Compound, Symmetry, Theory, Volume [Å³ per atom]
Mg4Pt3P, R32, ML-DFT (r2SCAN), 17.0
WZn4O, P4/mmm, ML-DFT (r2SCAN), 13.3
Ti3CoIr2, Cmmm, ML-DFT (r2SCAN), 14.4
Lu5Al2C3, R-3m, ML-DFT (r2SCAN), 18.8